At the ML-r2SCAN+rVV10 level, P21 HfZrO4(001) [ferroelectric hafnia (100)] on P42/mnm IrO2(100) (remark: this method failed a lab check) shows a work of separation (WoS) of 3.13 J m-2.

At the ML-r2SCAN+rVV10 level, C14H16Se4 [P-1] shows an electron effective mass m* of 2.30 m₀.

According to ML-r2SCAN, Tl4SeS5 [Pmmn] has a ΔHf of -0.20 eV/atom.

At the ML-r2SCAN level, Sc2GaNi3Pd3 [P21/c] shows an elastic shear modulus of 52 GPa.